| compound | theory | remark | ΔE$_{form}$ [eV per atom] |
|---|---|---|---|
| amorphous As77Ti23 oxide | ML-r2SCAN | a learned potential made the glass | -2.08 |